Approximate values from a learned model.

1. Ge<sub>2</sub>O<sub>3</sub> in R-3c: ML-hybrid DFT (HSE06) high-frequency dielectric constant 3.76
2. InGaAg2S4 in C2/c: ML-r2SCANh high-frequency dielectric constant 5.97
3. FHTeO4·H2O in Cc: ML-hybrid DFT (HSE06) high-frequency dielectric constant 2.78
4. monoclinic caesium hydrogen sulphate: ML-r2SCAN and r2SCAN+rVV10 high-frequency dielectric constant 2.28
5. K<sub>2</sub>V<sub>3</sub>Co<sub>3</sub>PO<sub>14</sub> in P-1: ML-r2SCAN+U and HSE06 high-frequency dielectric constant 3.41
6. Nd2GeO5 in P21/c: ML-hybrid DFT (HSE06) high-frequency dielectric constant 3.59
7. Y<sub>6</sub>UO<sub>12</sub> in P-1: ML-hybrid DFT (HSE06) high-frequency dielectric constant 3.83
8. Rb<sub>2</sub>PtF<sub>6</sub> in Fm-3m: ML-r2SCAN and r2SCAN+rVV10 high-frequency dielectric constant 2.23
9. BaSrDySbO<sub>6</sub> in F-43m: ML-DFT (r2SCAN) high-frequency dielectric constant 3.84
10. CaZnFeSbO<sub>6</sub> in R3: ML-DFT (r2SCAN) high-frequency dielectric constant 4.59
11. Cs<sub>2</sub>MoBr<sub>3</sub>Cl<sub>3</sub> in Fm-3m: ML-hybrid DFT (HSE06) high-frequency dielectric constant 3.25
12. (ZrO)<sub>2</sub>F<sub>4</sub>·3H<sub>2</sub>O in C2/c: ML-hybrid DFT (HSE06) high-frequency dielectric constant 2.70